Values estimated by a neural network for real and hypothetical materials

compound  space group  theory  result
Sn4GdSb3O13  R3m  ML-r²SCAN  distance to the next conduction band of its spin 0.6 eV
Ni2K3SbO6  No. 182  ML-r2SCAN+U  vibrational free energy (600 K) -65 meV/atom